# Values estimated by a neural network for real and hypothetical materials

Q: What does ML-r²SCAN give for HfNbGa6 (P4/mmm)?
A: The Drude plasma energy ħΩ_p is 3.34 eV.

Task: estimate the ML-r²SCAN result for BaMg7Mn5 (P63/mmc).
Answer: Drude plasma energy ħΩ_p 2.09 eV

Q: What does ML-r²SCAN give for FeRhRu5Si (C2/m)?
A: The Drude plasma energy ħΩ_p is 3.03 eV.

Task: estimate the ML-r²SCAN result for Ni3RuSi2 (Pmc21).
Answer: Drude plasma energy ħΩ_p 2.45 eV

Q: What does ML-r²SCAN give for Sc4Zr5 (P-6m2)?
A: The Drude plasma energy ħΩ_p is 2.45 eV.

Task: estimate the ML-r2SCAN+rVV10 result for ordered Si0.75Sn0.25As (Im-3m).
Answer: Drude plasma energy ħΩ_p 7.76 eV

Q: What does ML-r²SCAN give for CaLa8Y2 (C2/m)?
A: The Drude plasma energy ħΩ_p is 2.12 eV.

Q: What does ML-r²SCAN give for Mg2Zn6Ag6Au (Pmm2)?
A: The Drude plasma energy ħΩ_p is 7.22 eV.